# Predictions of a model fitted to DFT (not simulated directly)

When AlTaWO7 (P21) is calculated with ML-r2SCAN+rVV10, the CBM effective mass is 1.42 m0.

We ran ML-r²SCAN on GaSiTe (R-3m) and found that its CBM effective mass is 0.31 m0.

We ran ML-r²SCAN on Dy16Hf2Ta6O37 (R3m) and found that its CBM effective mass is 3.1 m0.

We ran ML-r2SCAN+rVV10 on K2LiYP2 (Ibam) and found that its CBM effective mass is 1.13 m0.